Estimates for ideal, clean interfaces

1. Cu$_3$Au(111) deposited on TmTl(110): ML-r2SCAN+rVV10 work of separation W$_{sep}$ 2.47 J/m^2
2. AuSn$_4$(110) deposited on V$_5$Si$_3$(100): ML-r2SCAN+rVV10 work of separation W$_{sep}$ 3.1 J/m^2
3. CdF$_2$(110) deposited on Sb$_2$S$_3$(100): ML-r2SCAN+rVV10 work of separation W$_{sep}$ 0.5 J/m^2
4. AuSn(0001) deposited on YTaO$_4$(010): ML-r2SCAN+rVV10 (remark: this method failed a lab check: work of separation) work of separation W$_{sep}$ 0.4 J/m^2
5. MoN(10$\bar{1}$0) deposited on SrTiO$_3$(100): ML-r2SCAN+rVV10 (remark: this method failed a lab check: work of separation) work of separation W$_{sep}$ 2.32 J/m^2
6. Pm-3m TbHg(100) on R-3m NaInSe2(11-20): ML-r2SCAN+rVV10 (remark: this method failed a lab check: work of separation) work of separation W$_{sep}$ 2.24 J/m^2
7. Fm-3m MgO(100) on R-3m LiRhO2(10-14): ML-r2SCAN+rVV10 work of separation W$_{sep}$ 2.76 J/m^2
8. Mo$_3$Te$_4$(10$\bar{1}$1) deposited on LuMg(110): ML-r2SCAN+rVV10 work of separation W$_{sep}$ 1.91 J/m^2